Calculated results with some random noise added

## monoclinic HfO2, Sc on Hf's site next to Sc on Hf's site
approximate HSE06 results
energy released by the reaction Sc_Hf(0) + Sc_Hf(0) → Sc_Hf–Sc_Hf(0): 1.29 eV